Estimated by a model fitted to DFT

Task: estimate the ML-predicted r²SCAN+rVV10 result for the Zr2InN(0001)/LuPd(110) interface.
Answer: work of separation (WoS) 3.02 J m⁻²

Task: estimate the ML-predicted r²SCAN+rVV10 result for the CuSe2(001)/Nb2C(100) interface.
Answer: work of separation (WoS) 3.5 J m⁻²

Task: estimate the ML-predicted r²SCAN+rVV10 result for the Ca2Al2O5(010)/AlF3(01-12) interface.
Answer: work of separation (WoS) 1.83 J m⁻²

Q: What does ML-predicted r²SCAN+rVV10 give for the MgIn2S4(100)/YN(100) interface?
A: The work of separation (WoS) is 0.64 J m⁻².

Q: What does ML-predicted r²SCAN+rVV10 give for the Pd3S(001)/As2Se3(010) interface (remark: this method failed a lab check: work of separation)?
A: The work of separation (WoS) is 1.31 J m⁻².

Task: estimate the ML-predicted r²SCAN+rVV10 result for the TiAlN2(110) [rock salt (100)]/PtAl(110) interface.
Answer: work of separation (WoS) 1.94 J m⁻²

Task: estimate the ML-predicted r²SCAN+rVV10 result for the W2C(101)/InSe(0001) (P6_3/mmc) interface (remark: this method failed a lab check: work of separation).
Answer: work of separation (WoS) 1.71 J m⁻²

Q: What does ML-predicted r²SCAN+rVV10 give for Pm-3m BaSnO3(100) on Pnma LaAsTe(001)?
A: The work of separation (WoS) is 1.82 J m⁻².

Task: estimate the ML-predicted r²SCAN+rVV10 result for the ZrGe2(010)/PtSn(10-11) interface.
Answer: work of separation (WoS) 2.57 J m⁻²

Q: What does ML-predicted r²SCAN+rVV10 give for Y(0001) on SrHfO3(001) (orthorhombic perovskite structure) (remark: this method failed a lab check: a work of adhesion's change between two substrates)?
A: The interfacial cleavage energy is 1.78 J m⁻².

Task: estimate the ML-predicted r²SCAN+rVV10 result for F-43m HfPdSn(110) on I-42d CuInS2(110).
Answer: work of separation (WoS) 1.73 J m⁻²

Q: What does ML-predicted r²SCAN+rVV10 give for the Pt(100)/YB12(100) interface?
A: The work of separation (WoS) is 4.99 J m⁻².

Task: estimate the ML-predicted r²SCAN+rVV10 result for the GeS(100)/P(010) interface.
Answer: work of separation (WoS) 0.4 J m⁻²

Task: estimate the ML-predicted r²SCAN+rVV10 result for the Ag2SiS3(001)/Ag2BaGeS4(001) interface.
Answer: work of separation (WoS) 0.58 J m⁻²

Q: What does ML-predicted r²SCAN+rVV10 give for the LaBi(100)/monoclinic MoO2(10-1) interface?
A: The work of separation (WoS) is 1.35 J m⁻².

Task: estimate the ML-predicted r²SCAN+rVV10 result for the SrO(100)/La3TaO7(100) interface.
Answer: work of separation (WoS) 0.77 J m⁻²